Calculated results with some random noise added

{"compound": "HfO2", "space_group": "Pca21", "system": "La on Hf's site next to La on Hf's site", "method": "approximate hybrid DFT (HSE06)", "remark": "the host may rearrange around La_Hf–La_Hf(+2); the host may rearrange around La_Hf–La_Hf(+1)", "double donor level (+/2+) above E_v [eV]": 0.3}